Machine-learning estimates, not calculations

compound  method  remark  work of separation W_sep [J m-2]
iridium monosilicide (101) [Pnma] with a terbium monotelluride (100) [Fm-3m] overlayer  ML-estimated r2SCAN+rVV10  -  1.81
silver chloride (100) [Fm-3m] with a titanium disilicide (111) [Fddd] overlayer  ML-estimated r2SCAN+rVV10  this method failed a lab check: work of separation  0.9
vanadium pentoxide (001) [P2_1/m] with a titanium monosilicide (001) [Pnma] overlayer  ML-estimated r2SCAN+rVV10  this method failed a lab check: work of separation  2.52
scandium monoselenide (100) [Fm-3m] with a strontium(10-11) [P6_3/mmc] overlayer  ML-estimated r2SCAN+rVV10  -  0.91
cobalt aluminide (110) [Pm-3m] with a Sr2Nb5O9(001) [P4/mmm] overlayer  ML-estimated r2SCAN+rVV10  -  1.96
P63/mmc Sr(0001) on P6/mmm VB2(10-12)  ML-estimated r2SCAN+rVV10  -  2.36
silver iodide (100) [F-43m] with a calcium fluoride (110) [Fm-3m] overlayer  ML-estimated r2SCAN+rVV10  -  0.3
NdMg2(110) [Fd-3m] with a ruthenium aluminide (110) [Pm-3m] overlayer  ML-estimated r2SCAN+rVV10  -  3.13